* monoclinic C₃Mo₂Ti₂ [C2/m], (311̄) slab: ML-r²SCAN energy of adsorption of CO (r²SCAN meta-GGA) -2.10 eV
* orthorhombic Al₁₁Y₃ [Immm], (121) slab: ML-RPBE RPBE-calculated oxygen adsorption energy ΔE_O* -1.84 eV